Machine-learning estimates, not calculations

With surrogate r²SCAN+rVV10, we obtain for tetragonal MgSiAs₂(101) covered by hexagonal ZnS(101̄0) [4H polytype] an interfacial work of separation of 0.71 J/m^2.
With surrogate r²SCAN+rVV10, we obtain for Heusler Co₂FeGa(100) covered by Pu2C3-type Y₂C₃(100) an interfacial work of separation of 2.82 J/m^2.
Calculations on orthorhombic FeAl₆(100) covered by cubic NdSe(100) with surrogate r²SCAN+rVV10 yield an interfacial work of separation of 1.42 J/m^2.
Calculations on monoclinic ZnWO₄(110) covered by tetragonal FePt(101) with surrogate r²SCAN+rVV10 (remark: this method failed a lab check: work of separation) yield an interfacial work of separation of 1.17 J/m^2.
Calculations on orthorhombic Pt₂Ge₃(001) covered by hexagonal Ho(101̄0) with surrogate r²SCAN+rVV10 yield an interfacial work of separation of 3.59 J/m^2.
With surrogate r²SCAN+rVV10, we obtain for β-Ag₂MoO₄(111) covered by tetragonal CuAu(101) (remark: this method failed a lab check: work of separation) an interfacial work of separation of 1.1 J/m^2.
Calculations on cubic MgPd(100) covered by orthorhombic V₃B₄(112) with surrogate r²SCAN+rVV10 yield an interfacial work of separation of 3.27 J/m^2.
Calculations on Td-TaIrTe₄(001) covered by cubic CoGa(110) with surrogate r²SCAN+rVV10 yield an interfacial work of separation of 0.69 J/m^2.
With surrogate r²SCAN+rVV10, we obtain for cubic Cs₂SnCl₆(111) covered by trigonal IrGe₄(0001) (remark: this method failed a lab check: work of separation) an interfacial work of separation of 0.25 J/m^2.
With surrogate r²SCAN+rVV10, we obtain for Im-3m Nb(110) on P21/m V2O5(001) (remark: this method failed a lab check: work of separation) an interfacial work of separation of 4.01 J/m^2.
Calculations on fcc Pt(110) covered by bcc W(100) with surrogate r²SCAN+rVV10 yield an interfacial work of separation of 6.03 J/m^2.
Calculations on Fm-3m Pd(111) on P-3m1 Ni2In3(0001) with surrogate r²SCAN+rVV10 yield an interfacial work of separation of 3.21 J/m^2.
Calculations on Pb(001)/Ta-terminated Ta₂N(101̄1) (ε-Fe2N type) with surrogate r²SCAN+rVV10 (remark: this method has passed no lab check, and failed one on pairs that react) yield an interfacial work of separation of 2.7 J/m^2.
With surrogate r²SCAN+rVV10, we obtain for I41/amd ScVO4(101) on Fm-3m CaF2(110) an interfacial work of separation of 1.12 J/m^2.
With surrogate r²SCAN+rVV10, we obtain for Fe(110)/MoC(101̄1) (tungsten carbide type) (remark: this method has passed no lab check, and failed one on pairs that react) an interfacial work of separation of 4.35 J/m^2.
With surrogate r²SCAN+rVV10, we obtain for tetragonal HfO₂(101) covered by zircon-type TbVO₄(100) an interfacial work of separation of 1.42 J/m^2.